Surrogate-model predictions

We ran surrogate r2SCAN+rVV10 on TiB2(0001)/ThN(100) and found that its interface separation energy is 3.61 J m-2.
When Cr3C2(001)/MgAs4(100) is calculated with surrogate r2SCAN+rVV10 (remark: this method failed a lab check: work of separation), the interface separation energy is 2.52 J m-2.
We ran surrogate r2SCAN+rVV10 on Pbam Bi2Al4O9(001) on P63/mmc Li3P(0001) and found that its interface separation energy is 0.97 J m-2.
When CuAu(101)/Sn(101) is calculated with surrogate r2SCAN+rVV10, the interface separation energy is 1.79 J m-2.
When Ti3Al(0001)/SrMg2N2(0001) is calculated with surrogate r2SCAN+rVV10 (remark: this method failed a lab check: work of separation), the interface separation energy is 2 J m-2.
We ran surrogate r2SCAN+rVV10 on Ca2Ge(001)/Rb2S3(110) and found that its interface separation energy is 0.98 J m-2.
We ran surrogate r2SCAN+rVV10 on Ta5Ge3(110)/WP2(021) and found that its interface separation energy is 3.75 J m-2.
When R-3m KErS2(0001) on I41/amd ScPO4(100) is calculated with surrogate r2SCAN+rVV10, the interface separation energy is 0.34 J m-2.
When TaSe3(001)/Nb5Si3(100) is calculated with surrogate r2SCAN+rVV10, the interface separation energy is 2.37 J m-2.
We ran surrogate r2SCAN+rVV10 on P63/mmc Zr(0001) on Cmmm Nb5B6(010) and found that its interface separation energy is 4.36 J m-2.
When Ca-terminated CaZrO3(010) with a Nb(110) overlayer is calculated with surrogate r2SCAN+rVV10 (remark: this method failed a lab check: a work of adhesion's change between two substrates), the work of interfacial separation per unit area is 1.44 J m-2.
When YB12(110)/Nb5Te4(100) is calculated with surrogate r2SCAN+rVV10, the interface separation energy is 1.16 J m-2.
When Pm-3m AuZn(100) on R32 Ni3S2(10-11) is calculated with surrogate r2SCAN+rVV10, the interface separation energy is 1.79 J m-2.
When Fd-3m Si(111) on Pnma YCuS2(001) is calculated with surrogate r2SCAN+rVV10, the interface separation energy is 1.25 J m-2.
We ran surrogate r2SCAN+rVV10 on Ti4O5(001)/IrO2(110) and found that its interface separation energy is 4.46 J m-2.
We ran surrogate r2SCAN+rVV10 on CuSe2(010)/HfB12(110) and found that its interface separation energy is 2.37 J m-2.